Predictions of a model fitted to DFT for possibly hypothetical materials (not calculations)

Pr2SiO4(CN2) (P-1); ML-r2SCAN; high-frequency dielectric constant: 3.76